Neural-network predictions for real and hypothetical materials

## AlN2Zr3 (P63/mmc)
ML-DFT (r2SCAN) results
plasma frequency: 2.8 eV

## Ba3Mg2Cd3Se8 (Pm)
ML-DD-RSH-CAM with spin-orbit coupling results
predicted band gap: 3.0 eV